Ag2Sn2Se3 in C2/c was studied in ML-r²SCAN+rVV10, where its shear modulus equals 12.9 GPa.